Surrogate-model predictions

zinc-blende CdTe, B in place of one Cd atom paired with an I_Te substitution
functional: surrogate HSE06
binding energy (positive if they attract) (B_Cd(+1) + I_Te(+1) → B_Cd–I_Te(+2)): -0.36 eV

cubic Y2O3, Ca_Y-S_O complex
functional: ML-predicted HSE06
binding energy (positive if they attract) (Ca_Y(+1) + S_O(+4) → Ca_Y–S_O(+5)): 1.7 eV

alpha-Ge, Na_i defect and a single N interstitial on neighbouring sites
functional: ML-estimated HSE06
remark: shallow levels aren't counted
(+1/0) level measured from the valence band maximum: 0.14 eV

Hf0.5Zr0.5O2 in hafnia's polar orthorhombic form, with Hf and Zr in alternate (001) planes, first-neighbour pair formed by one Ca atom in place of a host Hf atom and the Ge-on-Zr substitution
functional: ML-HSE06
binding energy of the neutral pair: 0.8 eV

bulk 2H-WSe2, Fe on interstitial sites in charge state +1
functional: ML-HSE06
rate-limiting migration barrier: 0.95 eV

wurtzite GaN, interstitial lithium beside a strontium atom occupying a gallium site
functional: surrogate HSE06
fixed-charge binding energy for Sr_Ga(-1) + Li_i(+1) → Sr_Ga–Li_i(0): 0.66 eV

GeO2, +3 state of interstitially diffusing La, rutile
functional: ML-estimated r2SCAN
rate-limiting migration barrier: 2.02 eV

YOF in R-3m, +4 state of Zr atom at an interstitial site, rhombohedral
functional: surrogate r2SCAN
hopping barrier for long-range diffusion: 2.38 eV

theta-Al2O3, interstitial C beside Ti at an Al site
functional: surrogate HSE06
remark: shallow levels aren't counted
0/-1 level, VBM-referenced: 4.33 eV

garnet Y3Al5O12, diffusing W interstitials [+3]
functional: ML-estimated HSE06
long-range migration barrier: 1.48 eV

zircon-type ZrSiO4, Ca on Si's site next to Ca on Zr's site
functional: ML-HSE06
binding energy with pair and constituents neutral: 1.7 eV

InGaZnO4 in P2/m, Lu on the Zn sublattice in the first coordination shell of the Ba_Zn substitutional defect, an ordered alloy
functional: surrogate HSE06
remark: shallow levels aren't counted
transition level above valence band (+2/+1): 0.23 eV

wurtzite AlN in P63mc, C on N's site next to Re on Al's site
functional: estimated HSE06
binding energy of the pair in charge state -2: -0.37 eV

rhombohedral LaAlO3, interstitial Mo, q = +1
functional: ML-estimated HSE06
hopping barrier for long-range diffusion: 1.87 eV

m-HfO2, K_Hf-Cr_i complex
functional: ML-estimated HSE06
remark: shallow levels aren't counted
+2/+1 level below the conduction band minimum: 4.72 eV

4H-SiC, C_Si-Zr_C pair
functional: surrogate HSE06
binding energy of the neutral pair: 1.97 eV

alpha-quartz SiO2 in P3221, complex of Zn on the Si site and Zn at a Si site
functional: ML-estimated HSE06
binding energy (positive if they attract) (between neutral defects): 2.11 eV

BAs, Zr_B-V_B pair in the +1 charge state, zinc-blende
functional: ML-predicted HSE06
long-range migration barrier: 4.04 eV

bixbyite In2O3, nearest-neighbour configuration of one Cl atom in an interstitial position and the Fe_i defect
functional: estimated HSE06
remark: shallow levels aren't counted
+2/+1 thermodynamic level below the CBM: 0.5 eV

ZrN in Fm-3m, niobium migration by the vacancy mechanism, rock-salt, on Zr's site, paired with a vacancy of Zr
functional: surrogate r2SCAN
migration barrier: 4.44 eV

2H-WS2, B on W's site next to Ti on W's site
functional: ML-predicted HSE06
binding energy (positive if they attract) (B_W(-1) + Ti_W(0) → B_W–Ti_W(-1)): 0.43 eV

wurtzite ZnO, P substituting for O beside As replacing a Zn atom
functional: surrogate HSE06
remark: shallow levels aren't counted
+1/0 thermodynamic level below the CBM: 0.54 eV

zinc-blende SiGe, Sb on Si's site next to interstitial Ge, an ordered alloy
functional: ML-HSE06
remark: shallow levels aren't counted
E_C − ε(+1/0): 0.08 eV

zinc-blende InP, nearest-neighbor pair of a vacancy on the In site and As on the In site
functional: ML-HSE06
binding energy when E_F lies at mid-gap: 1.47 eV

tetragonal rutile SnO2, extra, interstitial H atom beside substitutional I on the O sublattice
functional: estimated HSE06
binding energy (positive if they attract) (Fermi level at the valence band's top): -0.82 eV

diamond cubic silicon, iron in an interstitial position paired with vanadium in an interstitial position
functional: ML-predicted DFT-HSE06
remark: shallow levels aren't counted
charge-state transition level (+1/+2) referenced to the VBM: 0.31 eV

zinc-blende ZnTe, Mo(i) in the +1 charge state
functional: ML-predicted r2SCAN
activation energy for migration: 1.01 eV

C-type Sc2O3, B_Sc-Mg_Sc pair
functional: ML-estimated HSE06
remark: shallow levels aren't counted
thermodynamic charge transition level (+1/0) from the valence band: 0.98 eV

rock-salt MgO, Al at a Mg site next to substitutional C on the O sublattice
functional: estimated HSE06
remark: shallow levels aren't counted
transition level above valence band (+7/+5): 0.53 eV

hexagonal La2O3, nearest-neighbor pair of interstitial fluorine and a C_O substitution
functional: surrogate HSE06
remark: shallow levels aren't counted
thermodynamic -1/-3 level above the valence band: 3.83 eV

baddeleyite (ZrO2), Li on Zr's site next to Y on Zr's site
functional: ML-HSE06
binding energy for all-neutral constituents: 1.25 eV

β-Ga2O3, Zn occupying one Ga site adjacent to interstitial Co
functional: estimated HSE06
stabilization energy of the pair in Zn_Ga(-1) + Co_i(+2) → Zn_Ga–Co_i(+1): 1.2 eV